Surrogate-model predictions

crystal & method & remark & work of separation [J/m²] \\
\hline
Ce(111) on top of Mo$_2$C(110) (ζ-Fe2N type) & surrogate r²SCAN+rVV10 & this method has passed no lab check, and failed one on pairs that react & 3.99 \\
orthorhombic W$_2$C(111)/cubic RuGe(100) & surrogate r²SCAN+rVV10 & this method failed a lab check: work of separation & 3.94 \\
FeB-type ZrGe(010)/cubic YN(100) & surrogate r²SCAN+rVV10 & this method failed a lab check: work of separation & 1.69 \\
cubic Ca(110)/fcc Pt(100) & surrogate r²SCAN+rVV10 & - & 3.96 \\